About these data: all values are estimated by a machine-learned model of the named method and are neither calculated nor measured. Some random noise has been added.

The relaxed work of adhesion that ML-estimated r2SCAN assigns to Pt(111)/rutile-type GeO2(101) with Al at 11.9 atoms per nm² between film and substrate (remark: not checked against measurements) is 3.34 J/m².
ML-estimated r2SCAN relaxed separation work (lower of the values for leaving the impurity on the film or on the substrate) for a layer of Zn(0001) on a substrate of Ga2O3(100) (β-gallia structure) with a sheet density of 1.0e15 N atoms per cm² sandwiched between them (remark: not checked against measurements): 0.2 J/m2.
The ML-estimated r2SCAN prediction for the work of adhesion (energy per area to part the interface into relaxed surfaces, leaving the impurity where the energy is lower) of the Pd(001)/rutile-type SnO2(101) boundary decorated with O impurities at 1.0e15 cm⁻² (remark: not checked against measurements) is 1.10 J/m².
Question: For Na(110) on B-ended ZrB2(0001) (aluminium diboride structure) with 6.4 Si atoms per square nanometre trapped beneath the film (remark: not checked against measurements), what is the interfacial work of separation (both surfaces relaxed, impurity retained by the one that binds it more strongly) in ML-estimated r2SCAN? Answer: about 1.41 J/m2.
The ML-estimated r2SCAN+rVV10 relaxed work of separation (impurity left on the energetically preferred surface) for Cu(001) in contact with molybdenum disilicide-type MoSi2(001) across an interface containing Cl at an areal density of 7.8 nm^-2 (remark: this method has passed no lab check, and failed one on pairs that react) is 0.8 J/m2.
Here the relaxed separation work for Pt(001) in contact with wurtzite-type ZnO(10-10) across an interface containing an amount of S equivalent to 0.55 ML (remark: not checked against measurements) is given by ML-estimated r2SCAN as 0.3 J/m2.
The ML-estimated r2SCAN value of the separation energy per unit area (after relaxation, impurity kept on the side that minimizes the energy) for the Cu(111)-on-M′-fergusonite-type YTaO4(010) interface carrying 9.3 Mg atoms per square nanometre (remark: not checked against measurements) is 0.8 J/m2.
The short answer is that the ML-estimated r2SCAN relaxed separation work (lower of the values for leaving the impurity on the film or on the substrate) for the RuAl(110)/YF3(111) (β-YF3 structure) boundary decorated with B at 6.7 atoms per nm² (remark: not checked against measurements) is 0.5 J/m2.
ML-estimated r2SCAN+rVV10 predicts the relaxed work of separation (impurity left on the energetically preferred surface) for a layer of CuZn(110) on a substrate of baddeleyite-type HfO2(111) with a sheet density of 1.2e15 Cl atoms per cm² sandwiched between them (remark: this method failed a lab check: a work of adhesion's change between two substrates) to be 0.73 J/m2.
The ML-estimated r2SCAN data give the relaxed separation work for RuAl(110) on W-ended tungsten carbide-type WC(0001) with Cl at an areal density of 13.0 nm^-2 trapped beneath the film (remark: not checked against measurements) as 1.2 J/m2.
